Q: What does ML-r2SCAN+D3 give for amorphous Si54S31Se15 (remark: a learned potential made the glass)?
A: The energy of formation (E_form) is -0.35 eV per atom.